compound & space group & system & theory & remark & result \\
\hline
KCaBr3 & Amm2 & (010) surface & ML-r2SCAN & - & ionisation energy 6.78 eV \\
Ta$_2$CeO$_7$(110) surface & No. 74 & - & ML-r2SCAN+rVV10 & - & ionisation energy 7.27 eV \\
NbZn2GeSi & I4mm & - & ML-r2SCAN & - & estimated bandgap 0.00 eV \\
cubic AlAs(110) on top of tetragonal AlGaAs$_2$(100) [zincblende (110)], coincidence cell 3 & - & - & ML-r2SCAN+rVV10 with HSE06 band edges & - & barrier height for holes going from AlAs to AlGaAs$_2$ -0.41 eV \\
glassy silicon aluminum tantalum oxynitride (Si$_{0.47}$Al$_{0.33}$Ta$_{0.2}$O$_{1.267}$N$_{0.445}$) & - & - & an ML model of a learned potential & - & mass density (ρ) 3.91 g/cm3 \\
Ba$_7$TiB$_6$O$_{18}$ & No. 148 & - & ML-r2SCAN & - & high-frequency relative permittivity 3.28 \\
Ba3(AsO4)2 & R-3m & P on O's site & ML-HSE06 & further charges may be stable & (0/−1) defect level above the top of the valence band 3.83 eV \\
Cu2O3 & Fdd2 & - & ML-HSE06 & - & high-frequency relative permittivity 10.4 \\
GaAu$_2$Y$_3$(001) surface & No. 123 & - & ML-r2SCAN & - & WF 4.05 eV \\
tetragonal TaP(103) with a tetragonal Hf$_5$Te$_4$(110) overlayer & - & - & ML-r2SCAN+rVV10 & this method failed a lab check & work of separation per unit area 1.46 J/m^2 \\
I41/amd Mg2NF(001) on P-3m1 Ba5Ta4O15(0001) & - & - & ML-r2SCAN+rVV10 with HSE06 band edges & - & barrier height for holes going from Mg$_2$NF to Ba$_5$Ta$_4$O$_{15}$ 2.61 eV \\
Fe5GeAl2B2 & P4/mbm & neutral Fe vacancy, Fe-rich & ML-r2SCAN & - & ΔE$_f$ 0.71 eV \\